Estimates, from a fitted model

Columns: ML-estimated workfunction [eV]; ML-estimated modulus of rigidity [GPa]
ZrS1.81Se0.19: 5.32 26.0
CrPd2Sb2: 4.64 33.1
tetragonal CsNaBr2 (P4/nmm): 3.74 8.0
La0.64Sr0.36B6: 2.56 141
Ba0.95Sr0.05: 2.49 5.6
Al2Pd: 4.47 43.0
KSi7: 3.74 53
Gd12Rh5Bi: 2.98 20.6
cubic La0.85Nd0.15B6.2 (Pm-3m): 2.72 122
La1.58Sr1.42Mn2O7: 3.89 72
Si0.21Ge0.79: 4.85 55
hexagonal Dy0.98Gd0.02 (P6_3/mmc): 3.23 24.4
Ti4.882Rh0.15Si2.688In0.28: 3.95 87
Yb0.45Y0.55O6: 5.50 14.4
P0.9958S0.0042: 4.25 20.2
Cs2SeF6: 4.91 6.6